Properties predicted by machine learning for known or invented materials (not simulated directly)

formula, space group, theory, resistivity times mean free path along best axis [×10⁻¹⁶ Ω m²]
Sc2TcAl2, Pmmn, ML-r2SCAN, 13.3
Mg8PtAg2, P1, ML-r2SCAN, 12.4
ZrAg2Zn, I-4, ML-r2SCAN, 18.6
La4BiSe3, I4/mmm, ML-r²SCAN+rVV10, 17.2
Sc2MgGa2, P4/mbm, ML-r2SCAN, 12.2
SCu2AgAs2, P-3m1, ML-r2SCAN, 14.6
La2SbP3Au, P21, ML-r²SCAN+rVV10, 28.4
Mg2CuZn2, P4, ML-r2SCAN, 13.2
Ba6Ga4Sn3Ge8Bi6Au3, I-4m2, ML-r2SCAN, 24.8
CeCoIr, C2/m, ML-r2SCAN, 19.7
HfCoRh4Zn2, P4/mmm, ML-r2SCAN, 26.1
Sr3ScZn8Co2Ni4, I4/mmm, ML-r2SCAN, 21.0
Ca2La6Hf2N3, P-3m1, ML-r²SCAN+rVV10, 22.7
Hf2Nb5Sb, Pbam, ML-r2SCAN, 13.5
SrMgHf2As2, P6_3/mmc, ML-r2SCAN, 21.0
Sr9YIn6, P4mm, ML-r2SCAN, 29.6
Sc2SiTe, Cmcm, ML-r2SCAN, 21.7
Sc11Sb4Al9, Cmmm, ML-r2SCAN, 23.6
Ba2CaPtO6, P2_1/c, ML-r2SCAN, 45.2
La2Th2Al2GaCo4, I4/mmm, ML-r2SCAN, 16.9
La3AlSn13Au7, Pbam, ML-r2SCAN, 18.3
CaCoIrSn2, P4/nmm, ML-r2SCAN, 18.3
HfNi5Pt6, Cmmm, ML-r2SCAN, 9.7
Dy2Er3S7, C2/m, ML-r²SCAN+rVV10, 28.6
Y3Ag2Ga, P-3m1, ML-r2SCAN, 19.0
InRhZn2Ga, Cmcm, ML-r2SCAN, 12.9
La2CoZnIn, P4/mmm, ML-r2SCAN, 15.7
MgCoCa, Imma, ML-r2SCAN, 18.3
TaNb2MoAu3, R-3m, ML-r2SCAN, 12.3
La3Al12Ga14NiAg12, Amm2, ML-r2SCAN, 16.3
Sc2Nb5C5, P-1, ML-r2SCAN, 18.7
Ti2GeNi3, C222_1, ML-r2SCAN, 18.1